{"formula": "HfO2", "sg": "Pnma", "case": "oxygen interstitial (O_{i}), in the growth limit that most favours this defect", "xc": "ML-r2SCAN with HSE06 band edges", "remark": "further charges may be stable", "energy of formation for net charge +1 with the electron chemical potential at the VBM [eV]": 3.0}
{"formula": "AgZnSr", "sg": "P-6m2", "xc": "ML-DFT (r2SCAN)", "modulus of elasticity [GPa]": 41}
{"formula": "BiF3(0001) surface", "sg": "R-3c", "xc": "ML-DFT (r2SCAN)", "occupied surface-state energy relative to the VBM [eV]": 0.21}
{"formula": "FeSc2Y6As3O21", "sg": "Imm2", "case": "300 K", "xc": "ML-DFT (r2SCAN)", "upper cut-off frequency enclosing 50% of the integrated spectral thermal conductivity κ(ω) [cm^-1]": 66}
{"formula": "SnGa3Y2", "sg": "Pmm2", "xc": "ML-DFT (r2SCAN)", "mass density [g/cm³]": 6.2}
{"formula": "ZrBi2CaO6", "sg": "R3", "xc": "ML-DFT (r2SCAN)", "vibrational frequency with the highest IR intensity [cm^-1]": 286}
{"formula": "LiNb4", "sg": "Fmmm", "xc": "ML-DFT (r2SCAN)", "root-mean-square Fermi velocity [×10⁵ m/s]": 4.5}
{"formula": "Zr3In/GaAs(001) Schottky contact", "xc": "ML-r2SCAN with HSE06 band edges", "remark": "this method failed a lab check", "Schottky barrier to the valence band [eV]": 0.8}
{"formula": "amorphous TaBH (atomic ratio Ta:B:H = 12:76:12, 1.985 g/cc)", "xc": "ML-r2SCAN+rVV10", "remark": "a learned potential made the glass; the potential biases the coordination", "mean coordination number": 6}
{"formula": "AuCs2F5", "sg": "P4/mmm", "xc": "ML-DFT (r2SCAN)", "binding energy per atom relative to free atoms (SOC included) [eV per atom]": 3.3}
{"formula": "Sc2S3-type Yb2Se3", "xc": "ML-r2SCAN+rVV10", "ε_2^inter(1.25 eV)": 4.7}
{"formula": "CaCsH3", "sg": "Pm-3m", "case": "300 K", "xc": "ML-DFT (r2SCAN)", "heat-capacity-weighted anharmonic linewidth (% of frequency)": 3.6}
{"formula": "CaSePt", "sg": "Pnma", "xc": "ML-DFT (r2SCAN)", "bulk modulus [GPa]": 74}
{"formula": "K2SiF6(110)/Ge(100)", "xc": "ML-r2SCAN+rVV10 with HSE06 band edges", "band offset CBM(K2SiF6) − CBM(Ge) [eV]": 2.9}
{"formula": "Ir2HfSc", "sg": "I4/mmm", "xc": "ML-DFT (r2SCAN)", "small-sphere absorption in water over the 700–1350 nm range [μm²/μm³]": 4.5}
{"formula": "WCaB4", "sg": "Pbam", "xc": "ML-DFT (r2SCAN)", "ρ_0λ along the best axis [×10⁻¹⁶ Ω m²]": 67}